These calculated values have been blurred a little, so none is exact.

The free energy of segregation to grain boundaries obtained with approximate DFT (r2SCAN) for Br in W at 900 K is -1.8 eV.
In the approximate DFT (r2SCAN) description of Cu with Bi in solid solution (600 K), the free energy of segregation to grain boundaries is -0.9 eV.
For Pt with Se in solid solution (750 K), approximate DFT (r2SCAN) gives the free energy of segregation to grain boundaries as about -0.9 eV.
According to approximate DFT (r2SCAN), the free energy of segregation to grain boundaries for Pd with Zr in solid solution (850 K) equals about -0.22 eV.
Applied to Ti with B in solid solution (800 K), approximate DFT (r2SCAN) gives the free energy of segregation to grain boundaries as -0.2 eV.
We consider Au with I in solid solution (900 K), for which the approximate DFT (r2SCAN) free energy of segregation to grain boundaries is about -0.48 eV.
The approximate DFT (r2SCAN) value of the free energy of segregation to grain boundaries for Ag in W at 800 K is -1.27 eV.
The free energy of segregation to grain boundaries obtained with approximate DFT (r2SCAN) for Ru with Ir in solid solution (900 K) is about 0.0 eV.
In the case of Ba in Au at 550 K, the free energy of segregation to grain boundaries from approximate DFT (r2SCAN) is about -1.73 eV.
If approximate DFT (r2SCAN) is used for Cu with Al in solid solution (850 K), the resulting free energy of segregation to grain boundaries is about -0.26 eV.
The table lists the approximate DFT (r2SCAN) free energy of segregation to grain boundaries for Al with Sc in solid solution (600 K) as about -0.5 eV.
With the approximate DFT (r2SCAN) functional, the free energy of segregation to grain boundaries for Mo with Re in solid solution (600 K) works out to -0.4 eV.
Going by approximate DFT (r2SCAN), the free energy of segregation to grain boundaries for Ru in Co at 400 K should be -0.20 eV.
The approximate DFT (r2SCAN) number for the free energy of segregation to grain boundaries of Ni with Nb in solid solution (900 K) is about -0.55 eV.
Here the free energy of segregation to grain boundaries for Ru with I in solid solution (450 K) is given by approximate DFT (r2SCAN) as about -1.4 eV.
For reference, the approximate DFT (r2SCAN) free energy of segregation to grain boundaries for Mo with Ta in solid solution (650 K) is about -0.26 eV.
Here the free energy of segregation to grain boundaries for Zn in Ti at 750 K is given by approximate DFT (r2SCAN) as -0.51 eV.
We report the approximate DFT (r2SCAN) free energy of segregation to grain boundaries for Cu with F in solid solution (450 K) as -1.07 eV.
